# Learned estimates of DFT results for possibly hypothetical materials (not calculations)

glassy (Al₂O₃)₀.₂₅(MgO)₀.₄₇₅(SiO₂)₀.₂₇₅ was studied in an ML model of a learned potential, where its mass density ρm equals 2.74 g/cm³. Within ML-r²SCAN+D3, glassy Ge₅₂Te₁₆Se₃₂ (remark: a learned potential made the glass) is found to have an energy of formation (E_form) of -0.04 eV atom⁻¹.